ML estimates for materials that may not exist

## FrBiMnCl6 (space group P-4)
ML-r²SCAN+U+rVV10 results
effective mass of holes: 12.6 m0

## C17H19NO2 (space group P2_1), neutral V_{O} defect, O-rich
ML-DFT (r2SCAN) results
defect formation energy: 2.94 eV